Within ML-r2SCAN, HfZnAl in P-4m2 is found to have an ε″ (interband, 1.25 eV) of 24.5.